Estimated by a model fitted to DFT

Formula  Space group  Case  Method  Binding energy for As$_\text{O}^{+1}$ + V$_\text{Hf}^{-4}$ ⇌ (As$_\text{O}$-V$_\text{Hf}$)$^{-3}$ (> 0 is attractive) [eV]
HfO2  Pca21  As on O's site next to a vacancy of Hf  ML-estimated HSE06  2.78